All values below are estimates from a machine-learned model of what the named method would give, not calculations or measurements. Some random noise has been added.

Using ML-predicted r2SCAN+rVV10, we find that the relaxed separation energy per unit area for the interface between Ti(0001) and WC-ended ζ-Fe2N-type W2C(110) containing 2.5 atoms of Mg per square nanometre (remark: this method has passed no lab check, and failed one on pairs that react) is about 4.8 J/m2.
In this work, the relaxed separation energy per unit area for the W(110)/rock salt-type NbC(110) interface after the addition of 12.9 F atoms per square nanometre (remark: not checked against measurements) at the ML-predicted r2SCAN level is 1.2 J/m2.
The entry for Ir(111)/HfO2(111) (baddeleyite structure) with Ti impurities at 9.2e14 cm⁻² between film and substrate (remark: this method failed a lab check: a work of adhesion's change between two substrates) records the ML-predicted r2SCAN+rVV10 work of separation (relaxed, with the impurity staying on whichever surface gives the lower energy) as 2.48 J/m2.
The short answer is that the ML-predicted r2SCAN relaxed interfacial work of separation for wurtzite-type GaN(11-20) covered first with Mg at a coverage of 3/4 ML and then with Sb(0001) (remark: not checked against measurements) is 1.2 J/m2.
Turning to TiN(001) in contact with Si-ended A15-type V3Si(111) across an interface containing 7.1e14 atoms/cm² of O (remark: this method has passed no lab check, and failed one on pairs that react), the ML-predicted r2SCAN+rVV10 impurity-modified work of separation amounts to about 1.5 J/m2.
Applied to the interface between Pb(111) and Al-ended 211 MAX-type Ti2AlC(0001) containing C impurities at 6.9e14 cm⁻² (remark: this method has passed no lab check, and failed one on pairs that react), ML-predicted r2SCAN+rVV10 gives the work of separation after relaxation as 0.62 J/m².
Within ML-predicted r2SCAN+rVV10, the interfacial work of separation for the Cu(001)/Mo2N(001) (anti-anatase structure) junction incorporating Mg at a coverage of 0.62 ML (remark: this method has passed no lab check, and failed one on pairs that react) comes to 2.5 J/m².
Property: relaxed film-substrate work of separation; system: CoAl(110) deposited over 4.7 H atoms per square nanometre on Hf-ended aluminium diboride-type HfB2(0001) (remark: not checked against measurements); ML-predicted r2SCAN value: 3.3 J/m2.
If ML-predicted r2SCAN is used for a film of Sn(100) on Fe2P-type Pd2Si(10-11) with Cl at a coverage of 0.57 ML at the interface (remark: not checked against measurements), the resulting interfacial work of separation is 0.6 J/m2.
